The numbers that follow are not calculations or measurements: all are machine-learned estimates of what the specified method would give. Some random noise has been added.

Checked the surrogate HSE06 hybrid DFT sequential binding energy (energy with which the preformed neutral cluster holds one further neutral interstitial) for an extra Ta atom between lattice sites attached to the SbV cluster in diamond-cubic germanium (Fd-3m) and got 2.78 eV.
Property: association energy (positive = bound) for neutral pair from neutral constituents; system: substitutional As on the Si site paired with a vanadium interstitial defect in zinc-blende SiGe (alloy in an ordered configuration); surrogate HSE06 hybrid DFT value: about 0.58 eV.
Next is a single Ti interstitial trapped by a dopant-vacancy complex of composition S2V in diamond cubic silicon (remark: all defects neutral), where surrogate HSE06 hybrid DFT puts the interstitial trapping energy at 2.1 eV.
With exchange and correlation described by surrogate HSE06 hybrid DFT, the binding energy (positive if they attract) (between neutral defects) for a pair made of an Al interstitial and W on a lattice site (Al_i–W_Ge) in germanium is about 2.16 eV.
Density functional theory with surrogate HSE06 hybrid DFT puts the binding energy of the complex (neutral defects, isolated defects minus complex) for a Co substitutional neighboring a Mn substitutional (Co_{Si}–Mn_{Si}) in silicon-I at 1.51 eV.
The binding energy (positive if they attract) (between neutral defects) for Ni on Ge's site next to P on Ge's site in diamond-cubic Ge (Fd-3m), according to surrogate HSE06 hybrid DFT, is about 1.5 eV.
Entry for the dopant-decorated vacancy S3V in germanium with the F_i defect attached: surrogate HSE06 hybrid DFT interstitial detachment energy (cost of moving the added interstitial far from the cluster, all species neutral) = 2.1 eV.
The surrogate HSE06 hybrid DFT value of the complex binding energy (neutral pair from neutral constituents, positive = bound) for the Cu-Br pair (Cu(Ge)–Br(Si)) in zinc blende GeSi (F4̄3m, ordered alloy structure) is 2.30 eV.
Density functional theory with surrogate HSE06 hybrid DFT puts the E_bind (isolated defects minus complex) for neutral defects for Au on Si's site next to Sb on Si's site in zinc-blende SiGe (F-43m, an ordered alloy) at about 1.1 eV.
